Estimated by a model fitted to DFT

[surrogate r2SCAN+rVV10] Cs(100) (Im-3m) with a Ni3Se2(01-12) (R32) overlayer: work of separation = 1.4 J/m²
[surrogate r2SCAN+rVV10] P6/mmm YGa2(11-20) on I4/m Nb4N5(100): work of separation = 2.5 J/m²